Estimated by a model fitted to DFT

We ran estimated r2SCAN+rVV10 on a P-62m tantalum nitride (11-20)/C2/m SrBi2O4(100) junction (remark: this method failed a lab check: work of separation) and found that its work of interfacial separation is 0.48 J/m2.